Estimates, from a fitted model

For each compound: ML-estimated specific electrical resistance [μΩ cm]; ML-estimated volume modulus [GPa]
HgBi$_2$ intermetallic [C2/c]: 88 36
Mn$_2$IB$_2$: 156 74
YPdAl$_3$ intermetallic [I4mm]: 28.7 100
iridium hydride IrH$_2$: 23.7 180
NdGa$_4$Ge$_2$Au [R$\bar{3}$m]: 58 80
calcium nickel bismuth nitride Ca$_2$NiBiN$_2$: 85 67
Mn$_3$Co intermetallic: 82 120
nickel zinc antimonide NiZnSb: 12.9 110